Surrogate-model predictions

{"compound": "rutile SnO2", "space_group": "P42/mnm", "system": "Zn on Sn's site next to interstitial F", "method": "ML-estimated HSE06", "remark": "shallow levels aren't counted", "position of the -2/-3 level above the VBM [eV]": 2.23}
{"compound": "4H-SiC", "system": "B on Si's site next to interstitial Cu", "method": "ML-estimated HSE06", "binding energy with the Fermi level at the conduction band's bottom [eV]": 0.54}
{"compound": "θ-Al2O3", "system": "Br at a site normally held by O next to a single La atom replacing Al", "method": "surrogate HSE06", "binding energy with pair and constituents neutral [eV]": 0.69}
{"compound": "c-In2O3", "system": "Mo on the In site beside Be on the In site", "method": "ML-HSE06", "pair binding energy for a Fermi level at mid-gap [eV]": 1.49}
{"compound": "monoclinic HfO2", "space_group": "P21/c", "system": "Ba on Hf's site next to interstitial C", "method": "ML-HSE06", "remark": "shallow levels aren't counted", "transition level for +4/+2 relative to the VBM [eV]": 0.49}
{"compound": "bulk 2H-WSe2", "system": "complex of a W vacancy and an extra, interstitial F atom", "method": "ML-estimated HSE06", "remark": "shallow levels aren't counted", "-1/-2 level, VBM-referenced [eV]": 0.99}
{"compound": "wurtzite GaN", "system": "Cl on N's site next to interstitial Li", "method": "ML-HSE06", "binding energy of the pair in charge state +1 [eV]": 0.22}
{"compound": "bulk 2H-MoS2", "system": "nearest-neighbour configuration of one Ta atom in place of a host Mo atom and a single Li atom replacing Mo", "method": "surrogate HSE06", "remark": "shallow levels aren't counted", "0/-1 thermodynamic level (from VBM) [eV]": 0.22}
{"compound": "zinc-blende InP", "space_group": "F-43m", "system": "single K atom replacing In and the Ga_In substitutional defect on neighbouring sites", "method": "estimated HSE06", "remark": "shallow levels aren't counted", "ε(-1/-2) − E_V [eV]": 0.67}
{"compound": "cubic diamond (C)", "system": "F on C's site next to interstitial F", "method": "ML-HSE06", "remark": "shallow levels aren't counted", "0/-1 thermodynamic level (from VBM) [eV]": 4.09}
{"compound": "silicon", "system": "oxygen atom occupying a silicon site paired with interstitial chromium", "method": "ML-estimated HSE06", "binding energy evaluated at the valence band's top [eV]": 0.52}
{"compound": "β-Si3N4", "system": "Ti on Si's site next to interstitial K", "method": "estimated HSE06", "reaction energy gain for Ti_Si(-2) + K_i(+1) → Ti_Si–K_i(-1) [eV]": 2}